Surrogate-model predictions

Formula & Space group & Case & Method & Remark & Result \\
\hline
baddeleyite-type HfO$_{2}$ & - & phosphorus–sulfur defect pair (P$_{Hf}$–S$_{O}$) & estimated hybrid DFT (HSE06) & shallow levels aren't counted & (+1/-1) charge transition level above the VBM 4.22 eV \\
alpha-Al2O3 & R-3c & Zn on Al's site next to interstitial Cl & ML-hybrid DFT (HSE06) & shallow levels aren't counted & (+2/+1) charge transition level above the VBM 0.27 eV \\